Machine-learning estimates, not calculations

crystal & theory & remark & interfacial work of separation [J m-2] \\
\hline
cubic TiRu (110)/cubic AlP (100) junction & estimated r²SCAN+rVV10 & this method failed a lab check: work of separation & 2.88 \\
tetragonal MoO2 (100)/cubic FeCo (110) junction & estimated r²SCAN+rVV10 & - & 2.24 \\
Fm-3m K2SiF6(110) on Fm-3m SrF2(110) & estimated r²SCAN+rVV10 & - & 0.46 \\
orthorhombic Sb2S3 (100)/cubic GaP (100) junction & estimated r²SCAN+rVV10 & - & 0.47 \\